Surrogate-model predictions

formula & method & work of separation per unit area [J m⁻²] \\
\hline
Fd-3m ZnGa2O4(110) on Fm-3m Xe(110) & estimated r2SCAN+rVV10 & 0.3 \\